Machine-learning estimates (not calculations)

| Compound | Symmetry | Functional | Result |
|---|---|---|---|
| Hf4Ni15Sn | P4/mmm | ML-r²SCAN | free-carrier plasma frequency 2.00 eV |
| Br6K2PbRb | Fm-3m | ML-r²SCAN+rVV10, from the Fermi surface | direction-averaged plasma frequency 1.35 eV |
| Be3Ni2Si | Amm2 | ML-r²SCAN | free-carrier plasma frequency 4.96 eV |
| MnOS | C2/m | ML-r²SCAN+rVV10 | free-carrier plasma frequency 0.94 eV |
| ordered Zr0.5Ti0.5As | P4/mmm | ML-r²SCAN | free-carrier plasma frequency 5.43 eV |
| GaMg9Sn2Zn9 | Pm | ML-r²SCAN | free-carrier plasma frequency 5.56 eV |
| Nb3Al2 | I4/mmm | ML-r²SCAN | free-carrier plasma frequency 4.40 eV |
| Al4AuCoNi2 | R-3m | ML-r²SCAN | free-carrier plasma frequency 5.14 eV |